Machine-learning estimates, not calculations

hexagonal Ti2AlC(0001)/cubic ErMg(100) interface by ML-r2SCAN+rVV10 → work of separation W_sep 2.91 J/m^2
hexagonal Ti3SiC2(0001)/orthorhombic ScGe(001) interface by ML-r2SCAN+rVV10 → work of separation W_sep 3.06 J/m^2
Pm-3m YPd3(100) on Pnnm OsP2(101) by ML-r2SCAN+rVV10 (remark: this method failed a lab check: work of separation) → work of separation W_sep 3.44 J/m^2
cubic Ti3InN(111)/tetragonal TaO2(100) interface by ML-r2SCAN+rVV10 → work of separation W_sep 3.32 J/m^2
cubic LuIr2(100)/cubic AgCl(110) interface by ML-r2SCAN+rVV10 (remark: this method failed a lab check: work of separation) → work of separation W_sep 2.25 J/m^2
Immm Nb3B4(001) on I4/mcm CoSn2(100) by ML-r2SCAN+rVV10 → work of separation W_sep 2.93 J/m^2
cubic Ag(100)/cubic AcH2(111) interface by ML-r2SCAN+rVV10 → work of separation W_sep 1.59 J/m^2
cubic MgPd(111)/rhombohedral Fe2O3(0001) interface by ML-r2SCAN+rVV10 (remark: this method failed a lab check: work of separation) → work of separation W_sep 2.85 J/m^2
cubic KMgF3(100)/orthorhombic FeP2(101) interface by ML-r2SCAN+rVV10 → work of separation W_sep 0.55 J/m^2
tetragonal Nb5Si3(100)/cubic TiW(100) [bcc (100)] interface by ML-r2SCAN+rVV10 → work of separation W_sep 4.09 J/m^2
cubic LiBr(100)/rhombohedral LaAlO3(01-12) interface by ML-r2SCAN+rVV10 → work of separation W_sep 0.79 J/m^2
tetragonal RuO2(101)/tetragonal Mo2B(101) interface by ML-r2SCAN+rVV10 → work of separation W_sep 3.92 J/m^2